Machine-learning estimates, not calculations

{"formula": "4H-carborundum", "case": "pair made of an Au atom occupying a Si lattice site and a Ti atom occupying a Si lattice site", "xc": "ML-estimated DFT-HSE06", "E_bind (positive if bound) for Au_Si^{0} + Ti_Si^{0} -> (Au_Si-Ti_Si)^{0} [eV]": 0.17}
{"formula": "diamond cubic elemental silicon", "sg": "Fd-3m", "case": "pair made of the Na interstitial and the O interstitial", "xc": "surrogate DFT-HSE06", "E_bind (positive if bound) for Na_i^{1+} + O_i^{0} -> (Na_i-O_i)^{1+} [eV]": 0.35}
{"formula": "beta-trisilicon tetranitride", "case": "pair made of an O atom occupying a N lattice site and the Cr interstitial", "xc": "ML-predicted DFT-HSE06", "E_bind (positive if bound) for O_N^{1-} + Cr_i^{0} -> (O_N-Cr_i)^{1-} [eV]": 1.69}
{"formula": "orthorhombic disilicon dinitride oxide", "case": "migration of the Cu interstitial, doubly positive", "xc": "estimated DFT-r2SCAN", "migration barrier [eV]": 0.51}
{"formula": "wurtzite aluminium nitride", "case": "pair made of the Cl interstitial and the Li interstitial", "xc": "surrogate DFT-HSE06", "E_bind (positive if bound) for Cl_i^{0} + Li_i^{1+} -> (Cl_i-Li_i)^{1+} [eV]": 0.45}
{"formula": "carbon", "sg": "Fd-3m", "case": "pair made of Si on a lattice site and the C self-interstitial", "xc": "estimated DFT-HSE06", "E_bind (positive if bound) for Fermi energy at mid-gap [eV]": 1.21}
{"formula": "low quartz (silicon(IV) oxide)", "case": "pair made of a Fe atom occupying a Si lattice site and a Te atom occupying an O lattice site", "xc": "estimated DFT-HSE06", "E_bind (positive if bound) for Fermi energy at the conduction band edge [eV]": 0.4}
{"formula": "beta-gallium sesquioxide", "sg": "C2/m", "case": "pair made of an As atom occupying a Ga lattice site and a Hf atom occupying a Ga lattice site", "xc": "surrogate DFT-HSE06", "E_bind (positive if bound) for neutral pair from neutral constituents [eV]": 0.19}
{"formula": "α-aluminum(III) oxide", "sg": "R-3c", "case": "pair made of a C atom occupying an Al lattice site and an I atom occupying an O lattice site", "xc": "ML-predicted DFT-HSE06", "E_bind (positive if bound) for neutral pair from neutral constituents [eV]": 5.06}
{"formula": "baddeleyite-type hafnium(IV) oxide", "case": "pair made of a P atom occupying a Hf lattice site and a S atom occupying an O lattice site", "xc": "ML-DFT-HSE06", "remark": "shallow levels aren't counted", "E(3+/5+) - E_VBM [eV]": 1.58}
{"formula": "rhombohedral lanthanum aluminium oxide", "case": "migration of the As interstitial, singly negative", "xc": "estimated DFT-r2SCAN", "migration barrier [eV]": 0.99}
{"formula": "cubic scandium sesquioxide", "sg": "Ia-3", "case": "pair made of a Na atom occupying a Sc lattice site and a P atom occupying a Sc lattice site", "xc": "ML-estimated DFT-HSE06", "remark": "shallow levels aren't counted", "E(2-/0) - E_VBM [eV]": 4.35}